Surrogate-model predictions for known or invented materials (not first-principles results)

When orthorhombic Ag2TiGeSe2S2 [Fmm2] is calculated with ML-r²SCAN, the estimated least direct gap is 0.7 eV.
When LiS2 [Pnnm] is calculated with ML-HSE, the estimated least direct gap is 2.2 eV.
When orthorhombic La7Y3In10O30 [Imm2] is calculated with ML-HSEsol, the estimated least direct gap is 3.4 eV.
We ran ML-r²SCAN+rVV10 on hexagonal In4Te3S [P6_3mc] and found that its estimated least direct gap is 0.6 eV.
We ran ML-HSE on orthorhombic Rb2KGaP2 [Ibam] and found that its estimated least direct gap is 1.8 eV.
When monoclinic CdCa3Mn8O16 [Cm] is calculated with ML-r²SCAN+U, the estimated least direct gap is 1.7 eV.
We ran ML-r²SCAN+rVV10 on trigonal RbYMgCl6 [P-31c] and found that its estimated least direct gap is 5.8 eV.
We ran ML-HSE on HfSO5 [P21/c] and found that its estimated least direct gap is 6.5 eV.
When C2H7N5O4 [P21/c] is calculated with ML-r²SCAN+rVV10, the estimated least direct gap is 2.6 eV.
When Cu3(VO4)2 [Pbcn] is calculated with ML-HSE, the estimated least direct gap is 3.4 eV.
We ran ML-HSE on NaVO3 [P4mm] and found that its estimated least direct gap is 3.7 eV.
We ran ML-r²SCAN+rVV10 on orthorhombic C4Cl4CuI3O3 [Pnma] and found that its estimated least direct gap is 2.0 eV.
We ran ML-HSE on NiZnMnO4 [Imma] and found that its estimated least direct gap is 2.4 eV.
We ran ML-HSE on hexagonal LaMg3As3 [P6_3mc] and found that its estimated least direct gap is 2.0 eV.
When monoclinic AgInI3 [C2/m] is calculated with ML-HSE, the estimated least direct gap is 2.4 eV.
We ran ML-r²SCAN on monoclinic YBiF6 [P2_1/c] and found that its estimated least direct gap is 5.7 eV.
We ran ML-r²SCAN on monoclinic Ag2Ge2Sb2Se5S [C2/m] and found that its estimated least direct gap is 0.7 eV.
We ran ML-HSE on ZnHg3Ti4O12 [Im-3] and found that its estimated least direct gap is 3.0 eV.
We ran ML-r²SCAN+U on tetragonal CdSiO4 [P-42_1m] and found that its estimated least direct gap is 3.0 eV.
We ran ML-r²SCAN+rVV10 on Mn3Cu3Sb4As2S18 [P21/c] and found that its estimated least direct gap is 0.9 eV.
We ran ML-HSE on ScSbO2Br2 [Pmm2] and found that its estimated least direct gap is 3.4 eV.
When orthorhombic Na2AsAlTe2 [Ibam] is calculated with ML-r²SCAN+rVV10, the estimated least direct gap is 1.3 eV.
We ran ML-HSE on orthorhombic Cs2Au2CdP2 [Ibam] and found that its estimated least direct gap is 1.8 eV.
When orthorhombic La2HgZnSe5 [Cmc2_1] is calculated with ML-HSE, the estimated least direct gap is 1.4 eV.
When hexagonal Ba2O(SeO4) [P-6] is calculated with ML-r²SCAN+rVV10, the estimated least direct gap is 2.2 eV.
When Ba2NF [P-3m1] is calculated with ML-r²SCAN+rVV10, the estimated least direct gap is 1.5 eV.
When La3O4I [Cmcm] is calculated with ML-r²SCAN, the estimated least direct gap is 4.3 eV.
When monoclinic Ba2SrPbSe4 [P2/m] is calculated with ML-r²SCAN+rVV10, the estimated least direct gap is 2.5 eV.
We ran ML-r²SCAN+rVV10 on Si6H6ClN [Pnma] and found that its estimated least direct gap is 2.6 eV.
When monoclinic Sr3Zn4Cd2O9 [C2/m] is calculated with ML-r²SCAN, the estimated least direct gap is 1.7 eV.
We ran ML-r²SCAN on monoclinic AgPO2F2 [C2/c] and found that its estimated least direct gap is 2.7 eV.
We ran ML-r²SCAN+rVV10 on NaGa(NP2)4 [P21/c] and found that its estimated least direct gap is 1.9 eV.